Machine-learning estimates, not calculations

ML-estimated r2SCAN+rVV10 predicts that Fm-3m YPo(100) on Pnma YF3(010) (remark: this method failed a lab check: work of separation) has a work of separation of 0.26 J/m².
ML-estimated r2SCAN+rVV10 gives BaF2 (111) (fluorite structure) with a Sr (001) overlayer (remark: this method failed a lab check: a work of adhesion's change between two substrates) a work of separation of 0.5 J/m².
ML-estimated r2SCAN+rVV10 predicts that HfSi2 (001) on top of tetragonal GeO2 (100) (remark: this method failed a lab check: work of separation) has a work of separation of 1.71 J/m².
ML-estimated r2SCAN+rVV10 predicts that LaCu2 (0001) on top of PdCoO2 (0001) has a work of separation of 4.95 J/m².
ML-estimated r2SCAN+rVV10 predicts that Mo5Ge3 (110) on top of BiTi8O7 (010) has a work of separation of 2.3 J/m².
ML-estimated r2SCAN+rVV10 predicts that Ni2Si (101) (Co2Si structure) with a Rh (001) overlayer (remark: this method has passed no lab check, and failed one on pairs that react) has a work of separation of 4.63 J/m².
ML-estimated r2SCAN+rVV10 predicts that WC (10-10) on top of SrHfO3 (101) (remark: this method failed a lab check: work of separation) has a work of separation of 1.52 J/m².
ML-estimated r2SCAN+rVV10 predicts that ZrRh3 (111) on top of SrSb2O6 (11-20) (remark: this method failed a lab check: work of separation) has a work of separation of 2.94 J/m².